Ni3Pd2Ga8 [Cmmm]
functional: ML-DFT (r2SCAN)
interband imaginary permittivity ε″ at 5 eV: 7.71